According to ML-r2SCAN+rVV10 with HSE06 band edges, a film of K$_{3}$As(0001) [P6$_{3}$/mmc] on SnS$_{2}$(0001) [P-3m1] has a VBO (K$_{3}$As − SnS$_{2}$) of 1.69 eV.